Compound	Space group	Method	Remark	Result
two-layer CoTaS₄ slab	-	ML-r²SCAN+rVV10	this method failed a lab check	work of separation 0.33 J/m2
Mn₂Rb₃Cl₈	C2/m, No. 12	ML-HSE	-	estimated bandgap energy 0.0 eV